1T-TaS2/HfSe2 monolayer contact | ML-r²SCAN+rVV10 | unrelaxed work of separation W_sep: 0.3 J m-2
Ba2Ge2C3 (space group P-31m) | ML-r2SCAN | plasma energy: 3.2 eV
ordered Mg0.25Zn2.75Ni2Ge (100) surface (space group Imm2) | an ML model of the study of adsorption in HSE06+D4 (starting from r²SCAN's structures) | ΔE_ads(OH) at the HSE06-D4 level: -1.0 eV
Au2Rb7CsO (space group Cmcm) | ML-r2SCAN | modulus of rigidity (G): 3.7 GPa
a-La0.56Y0.44O1.5 | ML-r²SCAN+rVV10 (remark: a learned potential made the glass) | dens.: 5.7 g cm⁻³
URbKS2O2 (space group C2/m), vacant U site | ML-r²SCAN with HSE06 band edges (remark: further charges may be stable) | (0/-) thermodynamic transition level above the valence band edge: 1.5 eV
monolayer GaS on Al(100) | ML-r²SCAN+rVV10 with HSE06 band edges (remark: this method failed a lab check) | n-type Schottky barrier: 0.8 eV
ordered ZnBeSe1.5S0.5 (space group P321), vacant S site | ML-r²SCAN+rVV10 with HSE06 band edges (remark: further charges may be stable) | (0/-) thermodynamic transition level above the valence band edge: 2.8 eV
Cu4Au4Sr3 (space group Immm) | ML-r2SCAN | plasma energy: 4.3 eV
La4As2O4S5 (1-10) surface (space group P1) | ML-r²SCAN+U+rVV10 | surface formation energy: 0.7 J m-2
Hf3Zr9Cr9O8 (space group Fd-3m) | ML-PBEsol | modulus of rigidity (G): 108 GPa
InSc3Se6 (space group Pna21), one indium and one scandium atom with their lattice sites swapped, charge: 0 | ML-r²SCAN+rVV10 | formation energy of a close antisite pair: 0.5 eV
CaRuF6 (space group P-1) | ML-r2SCAN | CBM effective mass: 21 mₑ
Al4Si13O32 (space group P1) | ML-r2SCAN | static εr: 4.2
a-Hf0.75Lu0.2La0.05O1.875 | ML-r2SCAN (remark: a learned potential made the glass) | static dielectric constant: 18
GeSe (001) (Pnma)/MoSe2 (0001) (P63/mmc) junction | ML-r²SCAN+rVV10 with HSE06 band edges | valence-band edge of GeSe above that of MoSe2: 0.4 eV
Cs2BeTiO4 (space group P-1) | ML-r2SCAN | hole mass: 8 mₑ
In0.5Al0.1875Ga0.3125As/Al0.5625Ga0.4375As0.4375Sb0.5625 on AlP(001) | ML-HSE06 + spin-orbit coupling (remark: this method failed a lab check) | conduction-band edge of Al0.5625Ga0.4375As0.4375Sb0.5625 above that of In0.5Al0.1875Ga0.3125As: 0.1 eV
junction between Al0.5625In0.4375As and GaP, coherently strained to (001)-oriented GaP | ML-HSE06 + spin-orbit coupling (remark: this method failed a lab check) | conduction-band edge of GaP above that of In0.4375Al0.5625As: 0.4 eV
GaY2LaPd2 (space group P4/mmm) | ML-r2SCAN | modulus of rigidity (G): 28 GPa
CsYAl3H8N7 (space group Fmm2) | ML-r2SCAN | static εr: 8
CuV2O6 (space group I4/mcm) | ML-r2SCAN | electronic contribution to the dielectric constant from r2SCAN: 4.9
Rb3Bi2Br3Cl6 (space group P321) | ML-r²SCAN+rVV10 | ΔHf: -1.6 eV/atom
amorphous Sc0.8Zr0.2O1.37N0.15/MoS2 monolayer stack | ML-r²SCAN with hybrid band edges (remark: a learned potential made the glass; this method failed a lab check) | conduction-band offset ΔEc (Sc0.8Zr0.2O1.37N0.15 minus MoS2): 2.5 eV
Al2Ni7O10 (space group P-1), at 300 K | ML-r²SCAN+U | lattice thermal conductivity κ_pure of isotopically pure material: 18 W/(m·K)
LaPtSbO6 (space group P-31c) | ML-r2SCAN | static εr: 14
Ge (110) (Fd-3m)/Ba3GeO (010) (Pnma) junction | ML-r²SCAN+rVV10 with HSE06 band edges | valence-band edge of Ge above that of Ba3GeO: 0.1 eV
Pd2CaGeSb (space group P21/m) | ML-r2SCAN | plasma energy: 4.6 eV
CuMoO4 (space group P3m1) | ML-PBEsol+U | electronic contribution to the dielectric constant: 4.9
ordered In0.5Al1.5O3 (100) surface (space group P21/m) | an ML model of the study of adsorption in HSE06 (starting from r²SCAN's structures) | HSE06-calculated hydrogen adsorption energy ΔE_H: 0.9 eV
junction between In0.1875Al0.1875Ga0.625As0.5Sb0.5 and InP0.3125As0.6875, coherently strained to (001)-oriented InP | ML-HSE06 + spin-orbit coupling (remark: this method failed a lab check) | conduction-band edge of InAs0.6875P0.3125 above that of In0.1875Al0.1875Ga0.625As0.5Sb0.5: -0.6 eV
HfGe3 (010) surface (space group Pmmn) | ML-r2SCAN | surface formation energy: 1.1 J m-2